Machine-learning estimates, not calculations

tetragonal SnO, complex of Be substituting for Sn and Be substituting for Sn (Be_Sn–Be_Sn) by surrogate DFT-HSE06 (remark: shallow levels aren't counted) → transition level above valence band (-1/-2) 0.55 eV
GeO₂ in P4₂/mnm, interstitial Pd diffusion, rutile, +1 charge state by ML-estimated DFT-r2SCAN → migration barrier 0.41 eV
monoclinic ZrO₂ in P2₁/c, complex of Si substituting for O and Y substituting for Zr (Si_O–Y_Zr) by ML-DFT-HSE06 (remark: shallow levels aren't counted) → transition level above valence band (+3/+1) 3.03 eV
Rh in Fm-3m, Au migration by the vacancy mechanism, fcc, on Rh's site, paired with a vacancy of Rh by ML-DFT-r2SCAN → migration barrier 1.85 eV